compound & space group & system & theory & remark & result \\
\hline
VSr₂S₃ & Immm & - & ML-r²SCAN+rVV10 & - & shear modulus 38.2 GPa \\
alpha-Cr & - & dilute Y solute & ML-r2SCAN & - & heat of solution from its element 3.23 eV \\
Al₂CaO₄ & Cmcm & - & ML-r²SCAN+U & - & hole mass 2.33 m_e \\
MoW₃Al₂Tl₂O₁₆ & P3m1 & - & ML-r²SCAN+rVV10 & - & bulk modulus 48.1 GPa \\
TiMnCaO₆ & P3̄1c & - & ML-r²SCAN+U & - & bulk modulus 122 GPa \\
Sn₄Co₄Li₆O₁₇ & P2 & - & ML-r2SCAN & - & bulk modulus 135 GPa \\
Zn₂CdMg₂S₅ & I4̄m2 & - & ML-r2SCAN & - & mean lattice thermal conductivity with one isotope of each element at 300 K by the Boltzmann equation in r2SCAN 10.0 W/(m K) \\
Pb₂MgK₂Cs₄O₈ & P4₂/mnm & - & ML-r2SCAN & - & electron effective mass 0.55 m_e \\
HeBa₃C₆ & R3̄m & - & ML-r2SCAN & - & estimated band gap 1.33 eV \\
amorphous Sn₀.₇₆W₀.₁₂Ge₀.₁₂O₂.₁₂ & - & - & ML-r²SCAN+rVV10 & a learned potential made the glass & density 6.30 g/cm³ \\
crystalline MoNb on amorphous SiO2 & - & - & ML-r2SCAN & a learned potential made the glass & unrelaxed work of separation 1.92 J/m² \\
amorphous Ge61K27W12 oxide & - & - & ML-r²SCAN with HSE06's shift & a learned potential made the glass; this method failed a lab check & estimated Tauc gap 4.53 eV \\
Rb4Li2TaSb4 & P4/mnc & - & ML-r²SCAN+rVV10 & - & formation energy -0.55 eV/atom \\
Cs3Sb2Br6Cl3 & P-3m1 & (0001) surface & ML-r²SCAN+rVV10 & - & ionization potential 5.75 eV \\
Eu₄OCl₆ (112̄0) surface & P6₃mc & from the bulk band edges & ML-r²SCAN+rVV10 & - & ionization potential 3.21 eV \\
F₃IrH₆ & Pnma & - & ML-r2SCAN & - & electron effective mass 2.04 m_e \\
Li2Zn2C3 & P-3m1 & (01-12) surface & ML-r2SCAN & - & work function 3.19 eV \\
P₂N & P3̄1m & neutral point defect V_N, nitrogen-rich environment & ML-r2SCAN & - & formation energy 1.96 eV \\
CoSi (110) with a CuPd (110) overlayer & - & - & ML-r²SCAN+rVV10 & this method failed a lab check & work of separation 3.44 J/m² \\
Ta₂B (001) [I4/mcm]/Ba₂SnO₄ (001) [I4/mmm] Schottky contact & - & - & ML-r²SCAN+rVV10 with HSE06 band edges & this method failed a lab check & electron barrier 0.17 eV \\
crystalline Ti₃Pt on top of amorphous HfO₂, with 2 interfacial O atoms per nm² & - & - & ML-r2SCAN & a learned potential made the glass & unrelaxed work of separation 4.27 J/m² \\
ZnₓCd₁₋ₓS (x = 0.4375)/GaAs₁₋ₓPₓ (x = 0.25) (substrate: In₀.₁₈₇₅Al₀.₈₁₂₅P(001)) & - & - & ML-HSE06 + spin-orbit coupling & this method failed a lab check & hole barrier from the first layer into the second -1.38 eV \\
HfCo₉Si₁₅Mo₃C₄ & Cmmm & - & ML-r2SCAN & - & resistivity at 300 K 45.0 μΩ cm \\
InHg₂Zr₅ & I4/mmm & - & ML-r2SCAN & - & bulk modulus 105 GPa \\